Zr$_{14}$V$_4$C$_7$NO$_7$ (space group Cmmm, #65)
functional: ML-r2SCAN+rVV10
shear modulus of elasticity: 136 GPa

I$\bar{4}$2d CdGeAs$_2$(100)/F$\bar{4}$3m InP(111)B heterointerface
functional: ML-r2SCAN+rVV10 with HSE06 band edges
band offset VBM(film) − VBM(substrate): 0.42 eV

monolayer Sb2Te3 on Nb(110)
functional: ML-r2SCAN+rVV10
unrelaxed work of adhesion: 3.68 J m⁻²

β-In$_{0.5}$Al$_{1.5}$O$_3$/β-Ga$_{1.5}$Al$_{0.5}$O$_3$ (substrate: β-In$_{0.25}$Ga$_{1.75}$O$_3$(010))
functional: an ML model of a dielectric-dependent hybrid+SOC
remark: this method failed a lab check
band offset CBM(second layer) − CBM(first layer): -0.39 eV

KLiIn2S4 (space group R-3m)
functional: ML-r2SCAN and HSE06
static dielectric constant ε$_0$: 14.0

Nb$_3$Mg$_2$C (space group P4$_1$32, #213), point defect $\mathrm{V_{C}}$[0], under carbon-rich conditions
functional: ML-DFT-r2SCAN
formation energy: 2.17 eV

MgAlReN$_4$ (space group Imma, #74)
functional: ML-DFT-HSE06
estimated energy gap: 2.38 eV

GdCrO3 (space group C2/c)
functional: ML-r2SCAN+U
electron effective mass m*: 2.41 m₀

Ba3SnO5 (space group Amm2), Sn vacancy
functional: ML-DFT-HSE06
remark: further charges may be stable
E(0/−) - E$_{VBM}$: 1.36 eV

Fm$\bar{3}$m PbF$_2$(110)/Immm Sr$_2$PdO$_3$(001) heterointerface
functional: ML-r2SCAN+rVV10 with HSE06 band edges
band offset VBM(film) − VBM(substrate): -2.30 eV

SrHoAgTe$_2$Se (space group P2, #3)
functional: ML-r2SCAN+rVV10
m$_h$: 0.50 m₀

Ta$_2$Mo$_2$C$_3$ (space group R$\bar{3}$m, #166)
functional: ML-DFT-r2SCAN
remark: without LO-TO splitting
ω$_{max}$(Γ): 704 cm-1

MgAs$_2$O$_6$ (space group P$\bar{3}$1m, #162), (10$\bar{1}$2)-oriented surface
functional: ML-r2SCAN+rVV10
valence band maximum below the vacuum level: 7.66 eV

Sr2NH (space group Fd-3m)
functional: ML-DFT-r2SCAN
static dielectric constant ε$_0$: 19.1

amorphous zirconium strontium oxide (Zr$_{0.54}$Sr$_{0.46}$O$_{1.54}$)
functional: ML-r2SCAN with HSE06's shift
remark: a learned potential made the glass; this method failed a lab check
estimated Tauc-plot optical bandgap: 5.22 eV

amorphous Fe-W-B alloy (13 at.% W and 12 at.% B, balance Fe)
functional: ML-DFT-r2SCAN
remark: a learned potential made the glass; the modulus is about 15% above a fully relaxed glass's
tensile modulus: 166 GPa

Li6TaNbTe8 (space group P-4m2)
functional: ML-r2SCANh
estimated energy gap: 2.09 eV

CaIr$_2$AlGe (space group P4/nmm, #129), (001)-oriented surface
functional: an ML model of the study of adsorption in HSE06 (starting from r2SCAN+rVV10's structures)
HSE06 adsorption energy of O: -0.39 eV

SrMg$_2$N$_2$ (space group P$\bar{3}$m1, #164), point defect $\mathrm{La_{Sr}}$, in the growth limit that most favours this defect
functional: ML-r2SCAN with HSE06 band edges
remark: further charges may be stable
defect formation energy E^f for a mid-gap Fermi level: -0.10 eV

Ta2SiAsPo2 (space group P-4m2), (103) surface
functional: ML-DFT-r2SCAN
workfunction: 4.41 eV

Sn (space group I41/amd), dilute Ag solute
functional: ML-DFT-r2SCAN
solution energy E$_{sol}$ (elemental solute reference): 0.42 eV

single-layer PtS$_2$ in contact with Ir(111)
functional: ML-r2SCAN+rVV10
unrelaxed work of adhesion: 1.78 J m⁻²

NH (space group P21/c), (102) surface
functional: ML-DFT-r2SCAN
valence band maximum below the vacuum level: 5.88 eV

β-Al$_{1.25}$In$_{0.5}$Ga$_{0.25}$O$_3$/β-Ga$_{0.5}$Al$_{1.5}$O$_3$ (substrate: β-Al$_{0.75}$Ga$_{1.25}$O$_3$(010))
functional: an ML model of a dielectric-dependent hybrid+SOC
remark: this method failed a lab check
band offset CBM(second layer) − CBM(first layer): 1.22 eV

Mg4PtPd3 (space group I4/mmm)
functional: ML-DFT-r2SCAN
Drude plasma energy ħΩ_p: 6.58 eV

Sn$_2$LiAu (space group P4/mmm, #123)
functional: ML-DFT-r2SCAN
Drude plasma energy ħΩ_p: 7.88 eV

Co2P on β-Ga2O3(100)
functional: ML-r2SCAN with HSE06 band edges
remark: this method failed a lab check
φ$_{Bn}$: 0.62 eV

TiAl(101) on top of KCl(110)
functional: ML-r2SCAN+rVV10 with HSE06 band edges
φ$_{Bn}$: 1.62 eV

Sr2ZnAsP (space group Cmc21)
functional: ML-DFT-r2SCAN
static dielectric constant ε$_0$: 16.8

LuSb3Se6 (space group P2_1/c)
functional: ML-r2SCAN+rVV10
electron effective mass m*: 0.45 m₀

RuB2 on Si(001), with segregated In
functional: ML-DFT-r2SCAN
interface energy per unit area: 1.23 J m⁻²

TlNi$_7$AgSb$_7$S$_8$ (space group P2$_1$/c, #14), point defect $\mathrm{V_{Ni}}$[0], under nickel-rich conditions
functional: ML-DFT-r2SCAN
formation energy: 1.02 eV